1. Pd solute in Ru at 400 K: ML-DFT-r2SCAN ΔG_seg (bulk → GB) -0.4 eV